Surrogate-model predictions

LaAlO<sub>3</sub> (10-14) (R-3c) covered by AlNbO<sub>4</sub> (110) (C2/m) / surrogate r2SCAN+rVV10 / W<sub>sep</sub> 1.89 J/m^2
BaAg<sub>5</sub> (11-21) (P6/mmm) covered by Mo<sub>5</sub>Si<sub>3</sub> (101) (I4/mcm) / surrogate r2SCAN+rVV10 / W<sub>sep</sub> 2.54 J/m^2